{"compound": "Ac₃O₃(BO₃)", "space_group": "Cmc2₁", "method": "ML-r2SCAN shifted to the HSE06 gap", "n (E ∥ c, λ = 589 nm)": 1.90}
{"compound": "K₃Ga(HPO₄)(PO₄)(OH)", "space_group": "C2/m", "method": "ML-r2SCAN", "valence-band density-of-states effective mass [mₑ]": 13.6}
{"compound": "CaMgMn₄O₁₀", "space_group": "P321", "method": "ML-r2SCAN+U", "zero-point energy (ZPE) [meV per atom]": 78}
{"compound": "IrSbSe", "space_group": "P2₁3", "method": "ML-r2SCAN", "maximum polar-mode LO frequency ωLO [cm^-1]": 248}